# Values estimated by a neural network for known or invented materials (not calculations)

Zn(NNa3)CO3 in Pna2_1, No. 33
functional: ML-r2SCAN+rVV10
remark: without LO-TO splitting
top optical phonon: 1853 cm⁻¹

TlIrI6 in C2/m, No. 12
functional: ML-r2SCAN+rVV10
remark: without LO-TO splitting
top optical phonon: 174 cm⁻¹

CsRb2SbS3 in P2_13, No. 198
functional: ML-r2SCAN+rVV10
remark: without LO-TO splitting
top optical phonon: 346 cm⁻¹

MnSc6O12 in R-3, No. 148
functional: ML-r2SCAN+U
remark: without LO-TO splitting
top optical phonon: 703 cm⁻¹